Surrogate-model predictions

ML-estimated HSE06 predicts that the nearest-neighbour configuration of Ta on the Al sublattice and Si on the Al sublattice in theta-Al2O3 (remark: shallow levels aren't counted) has a +2/+1 charge-state transition energy above the VBM of 4.44 eV.

surrogate HSE06 gives one Sr atom in place of a host C atom next to B at a site normally held by C in 4H-SiC (remark: shallow levels aren't counted) a E(0/-1) − E_VBM of 1.57 eV.